# Predictions of a model fitted to DFT for materials that may not exist

When intermetallic La₂In (space group Pnma, no. 62) is calculated with ML-r2SCAN, the B0 is 39.1 GPa.
When the titanium palladium oxide Ti₄Pd₂O (space group Fd-3m, no. 227) is calculated with ML-PBEsol, the B0 is 182 GPa.
When Cs₃SiTe₃ (space group C2/m, no. 12) is calculated with ML-r2SCAN+rVV10, the B0 is 15.7 GPa.
When Ba2NiAg3As4 (space group P-4m2) is calculated with ML-r2SCAN, the B0 is 69 GPa.